Neural-network predictions for possibly hypothetical materials.

Within ML-r2SCAN+rVV10, amorphous silicon-antimony (86 at.% Si and 14 at.% Sb) (remark: a learned potential made the glass) is found to have a formation energy of 0.22 eV/atom. Within ML-r2SCAN+rVV10, amorphous Sn91Ni9 oxynitride with 66% N (remark: a learned potential made the glass) is found to have a formation energy of -0.59 eV/atom.